# Machine-learning estimates for materials that may not exist (not calculations)

a film of cubic InP(110) on marcasite-type NiSb2(101) was studied in ML-r²SCAN+rVV10 (remark: this method failed a lab check), where its work of separation per unit area equals 1.0 J/m^2.
Within ML-r²SCAN+rVV10, a film of cubic LaAlO3(110) on tetragonal WO3(001) (remark: this method failed a lab check) is found to have a work of separation per unit area of 1.1 J/m^2.
Fm-3m Au(111) on Fm-3m Au(110), fit 2 was studied in ML-r²SCAN+rVV10 (remark: this method failed a lab check), where its work of separation per unit area equals 2.4 J/m^2.
Within ML-r²SCAN+rVV10, Fm-3m CaO(100) on P21/c LaTaO4(100) (remark: this method failed a lab check) is found to have a work of separation per unit area of 0.9 J/m^2.